Machine-learned estimates follow: all values approximate what the named method would give, and none is a calculation or measurement. Some random noise has been added.

Next is the Re-F pair (Re<sub>Si</sub>–F<sub>i</sub>) in diamond cubic silicon (Fd-3m, #227), where estimated DFT-HSE06 puts the binding energy (neutral defects, energy released on pairing) at 1.0 eV.
With exchange and correlation described by estimated DFT-HSE06, the pairing energy (isolated defects minus complex) for neutral defects for N_O-Mo_i in α-SnO is 1.7 eV.
The estimated DFT-r2SCAN work of separation for MoO2(010) covered first with 13.7 atoms/nm² of Cl and then with Cu(111) (remark: not checked against measurements) is about 0.7 J m-2.
Estimated DFT-r2SCAN puts the work of separation for the interface between Cu(111) and YTaO4(010) containing 10.2 B atoms per square nanometre (remark: not checked against measurements) at about 0.9 J m-2.
